Values estimated by a neural network for possibly hypothetical materials.

Formula  Method  Remark  Result
Si0.125Ge0.875/In0.125Ga0.875P interface, strained to InP (001)  ML-HSE06 with spin–orbit coupling  this method failed a lab check  CBO (In0.125Ga0.875P relative to Si0.125Ge0.875) 0.24 eV
Si0.8125Ge0.125Sn0.0625/In0.5Al0.125Ga0.375As on Si0.25Ge0.75(001)  ML-HSE06 with spin–orbit coupling  this method failed a lab check  CBO (In0.5Al0.125Ga0.375As relative to Si0.8125Ge0.125Sn0.0625) 0.12 eV
In0.5Al0.25Ga0.25As/Cd0.25Mg0.75S0.4375Se0.5625 interface, strained to InAs (001)  ML-HSE06 with spin–orbit coupling  this method failed a lab check  CBO (Cd0.25Mg0.75S0.4375Se0.5625 relative to In0.5Al0.25Ga0.25As) 0.65 eV
AlAs0.5P0.5/In0.125Al0.875P on GaAs(001)  ML-HSE06 with spin–orbit coupling  this method failed a lab check  CBO (In0.125Al0.875P relative to AlAs0.5P0.5) -0.09 eV
In0.5625Al0.4375P/Ge interface, strained to In0.875Al0.125As (001)  ML-HSE06 with spin–orbit coupling  this method failed a lab check  CBO (Ge relative to In0.5625Al0.4375P) -0.60 eV
In0.25Al0.25Ga0.5Sb/In0.4375Al0.0625Ga0.5As0.875Sb0.125 interface, strained to In0.25Ga0.75As (001)  ML-HSE06 with spin–orbit coupling  this method failed a lab check  CBO (In0.4375Al0.0625Ga0.5As0.875Sb0.125 relative to In0.25Al0.25Ga0.5Sb) -0.53 eV
Si0.5625Ge0.3125Sn0.125/Si0.4375Ge0.46875Sn0.09375 interface, strained to Ge (110)  ML-HSE06 with spin–orbit coupling  this method failed a lab check  CBO (Si0.4375Ge0.46875Sn0.09375 relative to Si0.5625Ge0.3125Sn0.125) 0.07 eV
In0.5Ga0.5As0.9375Sb0.0625/Hg0.5Cd0.5S on InP(001)  ML-HSE06 with spin–orbit coupling  this method failed a lab check  CBO (Hg0.5Cd0.5S relative to In0.5Ga0.5As0.9375Sb0.0625) -0.36 eV
In0.1875Ga0.8125As0.1875P0.8125/InAs0.6875P0.3125 interface, strained to GaAs (001)  ML-HSE06 with spin–orbit coupling  this method failed a lab check  CBO (InAs0.6875P0.3125 relative to In0.1875Ga0.8125As0.1875P0.8125) -0.68 eV
In0.9375Ga0.0625As/Al0.625Ga0.375Sb interface, strained to In0.875Al0.125As (110)  ML-HSE06 with spin–orbit coupling  this method failed a lab check  CBO (Al0.625Ga0.375Sb relative to In0.9375Ga0.0625As) 1.20 eV
In0.25Ga0.75As/In0.4375Al0.5625As on AlAs(001)  ML-HSE06 with spin–orbit coupling  this method failed a lab check  CBO (In0.4375Al0.5625As relative to In0.25Ga0.75As) 0.45 eV
InAs/MgS0.5625Te0.4375 interface, strained to GaSb (001)  ML-HSE06 with spin–orbit coupling  this method failed a lab check  CBO (MgS0.5625Te0.4375 relative to InAs) 1.61 eV